# Estimates from a network trained on simulations for possibly hypothetical materials

Calculations on the TaRuSb(100) (F-43m)/CuInS<sub>2</sub>(110) (I-42d) interface with ML-r²SCAN+rVV10 yield an interface dipole of -0.85 eV. With ML-r²SCAN+rVV10, we obtain for the Bi<sub>4</sub>Se<sub>3</sub>(0001) (R-3m)/CdGeAs<sub>2</sub>(101) (I-42d) interface an interface dipole of -0.04 eV. With ML-r²SCAN+rVV10, we obtain for the LuTaO<sub>4</sub>(010) (P2/c)/GeO<sub>2</sub>(01-11) (P3<sub>1</sub>21) interface, coincidence cell 2 an interface dipole of -0.91 eV. Calculations on the Tl<sub>2</sub>O(0001) (R-3m)/LaFeO<sub>3</sub>(110) (Pnma) interface with ML-r²SCAN+rVV10 yield an interface dipole of 0.31 eV. Calculations on the K<sub>2</sub>PdCl<sub>4</sub>(111) (P4/mmm)/RbLaO<sub>2</sub>(10-14) (R-3m) interface with ML-r²SCAN+rVV10 yield an interface dipole of 0.89 eV. With ML-r²SCAN+rVV10, we obtain for the TaO<sub>2</sub>(100) (P4<sub>2</sub>/mnm)/AlSb(110) (F-43m) interface an interface dipole of -0.04 eV. With ML-r²SCAN+rVV10, we obtain for the LaS(100) (Fm-3m)/LaAlO<sub>3</sub>(110) (Pm-3m) interface an interface dipole of -0.74 eV. Calculations on the Bi<sub>2</sub>O<sub>2</sub>Se(112) (I4/mmm)/YTaO<sub>4</sub>(001) (P2/c) interface, coincidence cell 2 with ML-r²SCAN+rVV10 yield an interface dipole of -0.82 eV. With ML-r²SCAN+rVV10, we obtain for the Pt<sub>2</sub>Si(101) (I4/mmm)/Bi<sub>2</sub>Se<sub>3</sub>(0001) (R-3m) interface an interface dipole of 0.16 eV. With ML-r²SCAN+rVV10, we obtain for the Ti<sub>5</sub>Si<sub>4</sub>(001) (P4<sub>1</sub>2<sub>1</sub>2)/LaN(100) (Fm-3m) interface an interface dipole of 1.46 eV. Calculations on I-42d ZnSnP2(110) on I4/mcm SrS2(112) with ML-r²SCAN+rVV10 yield an interface dipole of 1.49 eV. Calculations on C2/c Ta2O5(100) on Pnnm OsSb2(010) with ML-r²SCAN+rVV10 yield an interface dipole of 0.37 eV.